Machine-learning estimates, not calculations

{"formula": "zinc-blende ZnSe", "sg": "F-43m", "case": "interstitial H atom with the Zr_Zn substitutional defect as its nearest neighbour", "xc": "ML-HSE06", "binding energy (positive if they attract) (Zr_Zn(+2) + H_i(+1) → Zr_Zn–H_i(+3)) [eV]": -0.63}
{"formula": "bixbyite In2O3", "case": "Y_In substitutional defect and the Zn_In substitutional defect on neighbouring sites", "xc": "estimated HSE06", "association energy for Y_In(0) + Zn_In(0) → Y_In–Zn_In(0) [eV]": 0.16}
{"formula": "rock-salt MgO", "case": "complex of Fe on the Mg site and a vacancy on the O site", "xc": "ML-HSE06", "binding energy with pair and constituents neutral [eV]": 0.58}
{"formula": "diamond cubic Si", "sg": "Fd-3m", "case": "nearest-neighbour pair of a single F interstitial and the K_i defect", "xc": "estimated HSE06", "binding energy (positive if they attract) (F_i(+1) + K_i(+1) → F_i–K_i(+2)) [eV]": -0.08}